Estimated by a model fitted to DFT

According to ML-predicted HSE, a pair made of a Zn substitutional on Si and a Si vacancy (ZnSi–VSi) in α-quartz silica (space group No. 154) (remark: shallow levels aren't counted) has a trap level E<sub>t</sub> − E<sub>v</sub> (-2/-1) of 3.35 eV.
According to surrogate HSE, a pair made of a Ga substitutional on Si and an Y substitutional on C (GaSi–YC) in 4H-silicon carbide has an E<sub>bind</sub> for p-type limit, E<sub>F</sub> = E<sub>v</sub> (positive means attraction) of 1.81 eV.